Predictions of a model fitted to DFT for real and hypothetical materials (not first-principles results).

We ran ML-HSE06 on FrCN3 [P-1] and found that its static dielectric constant is 5.8.

We ran ML-r2SCANh on barium zinc gallium oxide (BaZnGa$_2$O$_5$) [Ibca] and found that its static dielectric constant is 14.